# Estimates from a network trained on simulations

| crystal | space group | system | theory | migration barrier [eV] |
|---|---|---|---|---|
| Yb5Nb2O12 | No. 12 | Yb vacancy migration, ion charge: 3, path: the easiest | ML-HSE06 on a learned potential's paths | 2.31 |
| Hf2TiRu | No. 123 | Ti vacancy migration, path: the easiest | ML-r²SCAN on a learned potential's paths | 1.20 |
| antifluorite sodium monoxide | - | Na vacancy migration, ion charge: 1, path: the easiest | ML-r²SCAN on a learned potential's paths | 0.29 |
| Cu2HgSiS4 | Pmn21 | Cu migration by the interstitial mechanism, charge: 1, path: the easiest | ML-HSE06 on a learned potential's paths | 0.23 |
| Ag2B2TeS3 | No. 156 | Ag vacancy migration, ion charge: 1, path: the easiest | ML-HSE06 on a learned potential's paths | 0.20 |
| pentamolybdenum trisilicide | No. 140 | Mo vacancy migration, path: the easiest | ML-r²SCAN on a learned potential's paths | 1.98 |
| YSbO3 | No. 62 | interstitial O diffusion, path: the easiest | ML-r²SCAN on a learned potential's paths | 0.85 |
| ordered Mg0.5Zn0.5Se | No. 160 | Zn vacancy migration, ion charge: 2, path: the easiest | ML-r²SCAN+rVV10 on a learned potential's paths | 0.97 |
| palladium monoantimonide | No. 194 | interstitial Pd diffusion, path: the easiest | ML-r²SCAN on a learned potential's paths | 0.53 |
| YDyO3 | No. 62 | Y vacancy migration, ion charge: 3, path: the easiest | ML-HSE06 on a learned potential's paths | 2.91 |
| elemental rhodium | - | Rh vacancy migration, path: the easiest | ML-r²SCAN on a learned potential's paths | 1.90 |
| CoMnFeTe4 | No. 129 | Te vacancy migration, path: the easiest | ML-r²SCAN on a learned potential's paths | 0.94 |
| C15H17IO3 | No. 2 | H vacancy migration, ion charge: 1, path: the easiest | ML-HSE06 on a learned potential's paths | 0.67 |
| CaO | Fm-3m | O migration by the vacancy mechanism, charge: -2, path: the easiest | ML-HSE06 on a learned potential's paths | 1.95 |
| BaIrO4 | No. 15 | Ba vacancy migration, ion charge: 2, path: the easiest | ML-r²SCAN on a learned potential's paths | 0.92 |
| Cd2Bi2O5 | No. 14 | Cd vacancy migration, ion charge: 2, path: the easiest | ML-r²SCAN on a learned potential's paths | 1.21 |